Surrogate-model predictions

| compound | theory | remark | work of separation (WoS) [J m-2] |
|---|---|---|---|
| hexagonal Sr(0001) on a cubic K2Se(111) substrate | ML-r²SCAN+rVV10 | this method failed a lab check: work of separation | 0.24 |
| Fd-3m YIr2(110) on R-3c LaCuO3(10-14) | ML-r²SCAN+rVV10 | - | 3.98 |